# Approximate values from a learned model for known or invented materials

Within ML-GGA-PBEsol, Th3Ti2Re4Ge3 in Pmmm is found to have an estimated band gap of 0.00 eV.